Machine-learning estimates, not calculations

1. ZrGe2(010)/cubic CdS(110) junction: ML-r2SCAN+rVV10 (remark: this method failed a lab check: work of separation) work of separation per unit area 1.2 J/m^2
2. Cr3C2(001)/Sr2Ru3O10(100) junction: ML-r2SCAN+rVV10 work of separation per unit area 3.4 J/m^2
3. I41/amd Sn(101) on R-3m YOF(0001): ML-r2SCAN+rVV10 (remark: this method failed a lab check: work of separation) work of separation per unit area 0.3 J/m^2
4. Pm-3m YAg(110) on Pna21 LiB3O5(100): ML-r2SCAN+rVV10 (remark: this method failed a lab check: work of separation) work of separation per unit area 1.4 J/m^2
5. ScAlN2(010) [wurtzite (10-10)]/SnO2(110) junction: ML-r2SCAN+rVV10 work of separation per unit area 1.7 J/m^2
6. Fm-3m DyH2(111) on I4/mcm Ta2Ni(110): ML-r2SCAN+rVV10 work of separation per unit area 3 J/m^2
7. Li(110)/LiGa(110) junction: ML-r2SCAN+rVV10 work of separation per unit area 1.4 J/m^2
8. LiZn(100)/BaNbO3(100) junction: ML-r2SCAN+rVV10 work of separation per unit area 1.7 J/m^2
9. Cmcm SnSe(010) on Fm-3m NaBr(110): ML-r2SCAN+rVV10 work of separation per unit area 0.3 J/m^2
10. I4/mmm Ca4As2O(101) on P42/mnm TiO2(101): ML-r2SCAN+rVV10 work of separation per unit area 1.5 J/m^2
11. RbDyS2(10-11)/Th2N2Te(102) junction: ML-r2SCAN+rVV10 work of separation per unit area 0.7 J/m^2
12. P42/mnm TaO2(100) on P63/mmc LiNbO2(0001): ML-r2SCAN+rVV10 (remark: this method failed a lab check: work of separation) work of separation per unit area 1.1 J/m^2
13. Nb2AlC(0001)/MoN(11-20) junction: ML-r2SCAN+rVV10 work of separation per unit area 4.4 J/m^2
14. F-43m InSb(110) on Pm-3m PbTiO3(110): ML-r2SCAN+rVV10 work of separation per unit area 0.6 J/m^2
15. Nb3B4(001)/RbPrSe2(0001) junction: ML-r2SCAN+rVV10 (remark: this method failed a lab check: work of separation) work of separation per unit area 0.4 J/m^2
16. C2/m TiO(20-1) on Fm-3m CaTe(100): ML-r2SCAN+rVV10 (remark: this method failed a lab check: work of separation) work of separation per unit area 0.7 J/m^2
17. Nb3Te4(10-10)/Ti2AlC(0001) junction: ML-r2SCAN+rVV10 work of separation per unit area 2.5 J/m^2
18. Sc(0001)/HfGeO4(112) (scheelite type): ML-r2SCAN+rVV10 (remark: this method failed a lab check: a work of adhesion's change between two substrates) interface separation energy 3.5 J/m^2
19. Pm-3m TiRe(100) on Fm-3m Mg2Ge(110): ML-r2SCAN+rVV10 (remark: this method failed a lab check: work of separation) work of separation per unit area 2.7 J/m^2
20. HgCdO2(010)/OsAl2(001) junction: ML-r2SCAN+rVV10 work of separation per unit area 2.6 J/m^2
21. Hf2S(10-10)/NbAs(101) junction: ML-r2SCAN+rVV10 work of separation per unit area 3.2 J/m^2
22. AuSn(10-11)/Nb5Se4(110) junction: ML-r2SCAN+rVV10 work of separation per unit area 1.1 J/m^2
23. I4/mmm WSi2(001) on I4/mmm SnF4(001): ML-r2SCAN+rVV10 (remark: this method failed a lab check: work of separation) work of separation per unit area 1.5 J/m^2
24. P42/mnm TaO2(101) on P63/mmc MoSe2(0001): ML-r2SCAN+rVV10 (remark: this method failed a lab check: work of separation) work of separation per unit area 0.6 J/m^2
25. TiIr3(100)/As2Te3(001) junction: ML-r2SCAN+rVV10 (remark: this method failed a lab check: work of separation) work of separation per unit area 3 J/m^2
26. Mo2B(211)/FeNi(001) junction: ML-r2SCAN+rVV10 work of separation per unit area 5 J/m^2
27. Hf5Ge3(10-10)/Nb5Se4(100) junction: ML-r2SCAN+rVV10 work of separation per unit area 1.6 J/m^2
28. ScPO4(100)/tetragonal GeO2(110) junction: ML-r2SCAN+rVV10 work of separation per unit area 0.3 J/m^2
29. P63/mmc Ti2AlN(0001) on P-3m1 SrMg2As2(10-11): ML-r2SCAN+rVV10 (remark: this method failed a lab check: work of separation) work of separation per unit area 1.9 J/m^2
30. Ru(0001)/TiB(210) (FeB type): ML-r2SCAN+rVV10 (remark: this method has passed no lab check, and failed one on pairs that react) interface separation energy 5.7 J/m^2
31. Nb3Te(110)/MgSc2S4(110) junction: ML-r2SCAN+rVV10 (remark: this method failed a lab check: work of separation) work of separation per unit area 2.2 J/m^2
32. Nb3Te(110)/Sr2B2O5(001) junction: ML-r2SCAN+rVV10 (remark: this method failed a lab check: work of separation) work of separation per unit area 1.6 J/m^2